These calculated values have been blurred a little, so none is exact.

Next is monolayer h-BN on VSe2, where approximate r2SCAN+rVV10 puts the unrelaxed work of separation at 0.01 J/m².
According to approximate r2SCAN meta-GGA, the migration barrier (in all three dimensions) for Ga migration by the interstitial mechanism in CaF2 (Fm-3m, fluorite-type, charge +3) (remark: r2SCAN's barrier changed by -0.60 eV from the smaller supercell to the larger, so it may not be converged in the cell's size) equals 1.09 eV.
Result for the Zr-Si pair (Zr_Al–Si_Al) in α-aluminum(III) oxide (remark: some electrons of Si_Al–Zr_Al(-3) may be the host's own), approximate HSE06 hybrid DFT level, transition level above valence band (-2/-3): about 7.53 eV.
The approximate HSE06 hybrid DFT value of the binding energy (positive if they attract) (between neutral defects) for the Cu-Sc pair (Cu_i–Sc_Hf) in m-hafnium(IV) oxide is about 5.00 eV.
If you need the transition level above valence band (+8/+6) for the vacancy-S pair (V_O–S_O) in monoclinic hafnium(IV) oxide (remark: S_O–v_O(+8) is lower with its parts further apart; S_O–v_O(+8) has rearranged away from the named sites; S_O–v_O(+8) may not be converged; S_O–v_O(+6) is lower with its parts further apart; S_O–v_O(+6) has rearranged away from the named sites; S_O–v_O(+6) may not be converged; the host may rearrange around S_O–v_O(+6); the host may rearrange around S_O–v_O(+8); a level of S_O–v_O may be missing), approximate HSE06 hybrid DFT gives 0.3 eV.
When Ni(111)/ZrO2-terminated BaZrO3(001) (remark: this method failed a lab check: a work of adhesion's change between two substrates) is treated with approximate r2SCAN+rVV10, the work of separation is about 2.3 J/m².
The short answer is that the approximate HSE06 hybrid DFT segregation energy (from the interior of AlAs) for the Sc-for-Al or Sc-for-Ga substitution at the heterointerface of AlAs on (001)-oriented GaAs (1.56×10¹⁴ cm⁻²) is about 0.1 eV.
The approximate HSE06 + spin-orbit coupling result for the electron barrier from the first layer into the second of the Al0.625In0.375Sb–AlSb heterointerface (substrate: In0.375Al0.625Sb(110)) is about 0.28 eV.
For the Mo-Mg pair (Mo_In–Mg_In) in bixbyite diindium trioxide (remark: at or just beyond a band edge in HSE06), the transition level above valence band (+1/0) at the approximate PBE0 level of theory is about 3.42 eV.
Approximate r2SCAN meta-GGA | F on O's site next to Hf on Al's site in α-Al2O3 (R-3c) | binding energy (positive if they attract) (F_O(+1) + Hf_Al(-1) → F_O–Hf_Al(0)) | 1.26 eV
Approximate r2SCAN meta-GGA puts the lowest energy found relative to the nearest pair (charge 0, 4.31 Å apart) for the Si-N pair (Si_In–N_O) in bixbyite diindium trioxide (Ia-3) at 0.20 eV.
If approximate r2SCAN meta-GGA is used for Ru-vacancy-assisted migration of Ru-site Mn in hcp elemental ruthenium (P63/mmc), the resulting solute-vacancy binding energy (positive if they attract) is about 0.1 eV.
Our approximate r2SCAN+rVV10 with HSE06 band edges estimate of the hole barrier from the lower sheet into the upper for MoTeS on MoTe2 (remark: this method failed a lab check: barrier for holes) is 1.13 eV.
Applied to sample 17 of the contact of amorphous Ti0.50Si0.50 on silicon with Si replaced by As at plane 2, site 1 (4 Si neighbours), approximate r2SCAN (VASP, relaxed) gives the shift of the electron barrier as -0.27 eV.
For the Cu-S pair (Cu_i–S_O) in alpha-quartz silicon(IV) oxide (P3221) (remark: S_O–Cu_i(+2) is lower with its parts further apart), the approximate PBE0 binding energy (positive if they attract) (S_O(+1) + Cu_i(+1) → S_O–Cu_i(+2)) is about 0.49 eV.
With the approximate HSE06 hybrid DFT functional, the binding energy (positive if they attract) (between neutral defects) for the H-F pair (H_i–F_i) in baddeleyite-type hafnium(IV) oxide (remark: F_i–H_i can rearrange into a lower defect; the host may rearrange around F_i(0); F_i can rearrange into a lower defect) works out to 4.8 eV.
